Machine-learning estimates, not calculations

Calculations on a single Lu atom replacing Zr with the Sb-on-Zr substitution as its nearest neighbour in HfZrO4 (space group Pc) (an ordered alloy) with ML-predicted HSE06 yield a binding energy of the pair in charge state -2 of -0.05 eV. With estimated HSE06, we obtain for a Te atom occupying an O site beside N replacing an O atom in tetragonal SrTiO3 a Fermi-level-dependent binding energy at the conduction band's bottom of 0.06 eV. Calculations on interstitial vanadium diffusion in hexagonal beryllium monoxide (space group P63mc) (wurtzite, q=+5) with ML-predicted DFT (r2SCAN) yield a migration barrier of 2.53 eV. Calculations on a complex of gallium in place of one phosphorus atom and a manganese interstitial in zinc-blende InP with ML-HSE06 (remark: shallow levels aren't counted) yield a depth of the +1/0 level below the CBM of 0.79 eV. With ML-HSE06, we obtain for the S_O-Ni_i pair in α-Al2O3 (space group R-3c) a pair binding energy (S_O(0) + Ni_i(+1) → S_O–Ni_i(+1)) of 0.45 eV. Calculations on a nearest-neighbor pair of a Cu interstitial and a Mo_In substitution in bixbyite In2O3 with ML-estimated HSE06 yield a fixed-charge binding energy for Mo_In(+3) + Cu_i(+1) → Mo_In–Cu_i(+4) of -0.93 eV. Calculations on interstitial B diffusion in AlAs (space group F-43m) (zinc-blende, charge 0) with ML-estimated r2SCAN yield a migration barrier of 0.77 eV. With surrogate HSE06, we obtain for the V_O defect and substitutional Zn on the Zr site side by side in zircon, ZrSiO4 (remark: shallow levels aren't counted) a location of ε(+2/+1) above the valence band edge of 0.4 eV. Calculations on the W-on-Sn substitution directly beside the Sb-on-Sn substitution in rutile SnO2 with ML-HSE06 (remark: shallow levels aren't counted) yield a +3/+2 thermodynamic level below the CBM of 0.94 eV. With ML-estimated r2SCAN, we obtain for the 0 state of Al in interstitial configuration in GaAs (space group F-43m) (zinc-blende) a migration enthalpy of 1.21 eV. Calculations on the F_Si-O_Si complex in 4H-SiC (space group P63mc) with ML-predicted HSE06 (remark: shallow levels aren't counted) yield a location of ε(-2/-3) above the valence band edge of 3.11 eV. Calculations on the 1NN complex of one Li atom in an interstitial position with substitutional Bi on the Ge site in germanium with surrogate HSE06 yield a binding energy (positive if they attract) (Bi_Ge(+1) + Li_i(+1) + 2 e⁻ → Bi_Ge–Li_i(0)) of 0.06 eV.